Rough figures, taken from calculations and perturbed at random

Formula & Space group & System & Functional & Remark & Result \\
\hline
monoclinic Ga₂O₃ & - & C_O–Zr_Ga & approximate HSE06 & C_O–Zr_Ga(+5) has rearranged away from the named sites; C_O–Zr_Ga(+5) may not be converged; C_O(+5) may not be converged & E_bind (Fermi level at the host's own trapped hole's level, energy released on pairing) -2.02 eV \\
wurtzite GaN & P63mc & B on Ga's site next to Mn on Ga's site & approximate HSE06 & - & E_bind (EF at the CBM, energy released on pairing) -0.18 eV \\
alpha-quartz O₂Si & P3₂21, No. 154 & Al_Si–F_O & approximate HSE06 & - & E(2-/0) - E_VBM 6.51 eV \\
baddeleyite (O₂Zr) & - & In_Zr & approximate HSE06 & the host may rearrange around In_Zr(+1) & E(0/+) - E_VBM 0.94 eV \\
2H-MoS₂ & - & N_S–P_S & approximate HSE06 & - & E_bind (neutral pair from neutral constituents, energy released on pairing) 0.51 eV \\
Si2N2O & Cmc21 & B on Si's site next to P on Si's site & approximate HSE06 & some electrons of B_Si–P_Si(-4) may be the host's own; B_Si–P_Si(-4) may not be converged; the host may rearrange around B_Si–P_Si(-4) & E(4-/2-) - E_VBM 6.56 eV \\
α-Al₂O₃ & R3̄c, No. 167 & F_O–Oᵢ & approximate HSE06 & F_O–O_i(0) has rearranged away from the named sites & E_bind (neutral pair from neutral constituents, energy released on pairing) 4.83 eV \\
hexagonal La₂O₃ & P3̄m1, No. 164 & V_O–V_O & approximate HSE06 & - & E(-/0) - E_VBM 4.08 eV \\
wurtzite ZnO & P63mc & S on O's site next to S on O's site & approximate HSE06 & - & E_bind (EF at midgap, energy released on pairing) -0.09 eV \\
diamond (C) & - & Ge_C–Cᵢ & approximate HSE06 & - & E_bind ((Ge_C-Cᵢ)⁻ formed from Ge_C⁰ + Cᵢ⁻, energy released on pairing) 2.59 eV \\
zinc blende AsGa & - & O_As–V_As & approximate HSE06 & O_As–v_As(-2) can rearrange into a lower defect; the host may rearrange around O_As–v_As(-2); O_As–v_As can rearrange into a lower defect; the host may rearrange around O_As(-1); v_As can rearrange into a lower defect & E_bind (EF at the CBM, energy released on pairing) 0.88 eV \\
MgO & Fm3̄m, No. 225 & vacancy-mediated S diffusion on the O sublattice, rock-salt, charge state 0 & approximate r2SCAN & - & migration barrier for 3D diffusion 5.5 eV \\
GaInO₄Zn & P2/m, No. 10 & Mg_Zn–Fᵢ, chemically ordered alloy & approximate HSE06 & Mg_Zn–F_i(+1) can rearrange into a lower defect; Mg_Zn–F_i can rearrange into a lower defect; the host may rearrange around Mg_Zn–F_i(+1) & E(+/2+) - E_VBM 0.35 eV \\
CSi & P6₃mc, No. 186 & interstitial vanadium diffusion, 4H, charge state +2, unpaired electrons: 3 & approximate r2SCAN & - & barrier to migration along the (0 0 1) plane 3.53 eV \\
cubic BN & - & Be_B–V_B & approximate HSE06 & Be_B–v_B can rearrange into a lower defect & E_CBM - E(-/0) 4.6 eV \\
α-Ge & - & Ga_Ge–N_Ge & approximate HSE06 & - & E(-/0) - E_VBM 0.63 eV \\
AlN & P6₃mc, No. 186 & Taᵢ diffusion, wurtzite, charge state +2, unpaired electrons: 1 & approximate r2SCAN & - & barrier to migration along the (0 0 1) plane 1.4 eV \\
β-Si3N4 & P63/m & vacancy of N next to a vacancy of Si & approximate HSE06 & v_Si can rearrange into a lower defect & E_bind ((V_N-V_Si)⁰ formed from V_N⁺ + V_Si⁻, energy released on pairing) 3.8 eV \\
rutile O₂Sn & P4₂/mnm, No. 136 & Al_Sn–Sb_Sn & approximate HSE06 & - & E_bind ((Al_Sn-Sb_Sn)⁺ formed from Al_Sn⁰ + Sb_Sn⁺, energy released on pairing) 0.08 eV \\
monoclinic HfO₂ & P2₁/c, No. 14 & Si_Hf–Liᵢ & approximate HSE06 & - & E(-/+) - E_VBM 4.59 eV \\
diamond cubic Si & - & Bi_Si–Bi_Si & approximate HSE06 & - & E_bind ((Bi_Si-Bi_Si)⁰ formed from Bi_Si⁰ + Bi_Si⁰, energy released on pairing) 0.52 eV \\
ordered Hf₀.₅Zr₀.₅O₂ & Pc, No. 7 & Sc_Hf–V_O, chemically ordered alloy & approximate HSE06 & - & E(-/0) - E_VBM 4.96 eV \\
ZnTe & F-43m & vacancy of Zn next to a vacancy of Zn & approximate HSE06 & v_Zn–v_Zn can rearrange into a lower defect & E_bind ((V_Zn-V_Zn)²⁻ formed from V_Zn⁻ + V_Zn⁻, energy released on pairing) 0.2 eV \\
cubic AsB & - & V_B & approximate HSE06 & at or just beyond a band edge in HSE06 & E(0/+) - E_VBM -0.05 eV \\